Estimated by a model fitted to DFT

Crystal; Functional; Work of separation [J m⁻²]
I4/mcm Nb5Ge3(110) on Im-3m Li(111); ML-estimated r2SCAN+rVV10; 2.3